The (112) surface plane of tetragonal Ir3ScTi2 in P4/mmm was studied in ML-r2SCAN, where its work function Φ equals 4.0 eV.
The (10-13) surface of LaZnGe in P63/mmc was studied in ML-r2SCAN, where its work function Φ equals 3.2 eV.